# Surrogate-model predictions for real and hypothetical materials

1. LaMg₈Ir₄ (I4/mmm): ML-r2SCAN formation energy -0.4 eV per atom